Q: What does an ML model of a dielectric-dependent hybrid + SOC give for PbTiO3/PbSnO3 on PrScO3(001) (remark: this method failed a lab check)?
A: The barrier height for holes going from PbTiO3 to PbSnO3 is 0.5 eV.